Values estimated by a neural network (not calculations)

interface of Na0.5Ag0.5NbO3 with CaZrO3, strained to PbHf0.75Ti0.25O3 (001) by an ML model of a dielectric-dependent hybrid+SOC (remark: this method failed a lab check) => CBO (CaZrO3 relative to Na0.5Ag0.5NbO3) 2.5 eV
interface of KTaO3 with Sr0.5Pb0.5HfO3, strained to NdScO3 (001) by an ML model of a dielectric-dependent hybrid+SOC (remark: this method failed a lab check) => CBO (Sr0.5Pb0.5HfO3 relative to KTaO3) 1.3 eV
LaInO3/BaZrO3 on PrScO3(001) by an ML model of a dielectric-dependent hybrid+SOC (remark: this method failed a lab check) => CBO (BaZrO3 relative to LaInO3) -0.3 eV
β-Al1.25Ga0.75O3/β-Al0.75Ga1.25O3 on β-AlGaO3(010) by an ML model of a dielectric-dependent hybrid+SOC (remark: this method failed a lab check) => CBO (β-Al0.75Ga1.25O3 relative to β-Al1.25Ga0.75O3) -0.6 eV
interface of La0.5Y0.5ScO3 with SrSn0.25Ti0.75O3, strained to KTa0.5Sb0.5O3 (001) by an ML model of a dielectric-dependent hybrid+SOC (remark: this method failed a lab check) => CBO (SrSn0.25Ti0.75O3 relative to La0.5Y0.5ScO3) -2.5 eV
interface of CaZr0.75Ti0.25O3 with NaSbO3, strained to LaAlO3 (001) by an ML model of a dielectric-dependent hybrid+SOC (remark: this method failed a lab check) => CBO (NaSbO3 relative to CaZr0.75Ti0.25O3) -1.9 eV
interface of β-AlGaO3 with β-AlIn0.5Ga0.5O3, strained to β-Al1.25In0.25Ga0.5O3 (001) by an ML model of a dielectric-dependent hybrid+SOC (remark: this method failed a lab check) => CBO (β-AlIn0.5Ga0.5O3 relative to β-AlGaO3) -0.8 eV
interface of Ca0.5Pb0.5TiO3 with YSc0.5In0.5O3, strained to NaSbO3 (001) by an ML model of a dielectric-dependent hybrid+SOC (remark: this method failed a lab check) => CBO (YSc0.5In0.5O3 relative to Ca0.5Pb0.5TiO3) 2.9 eV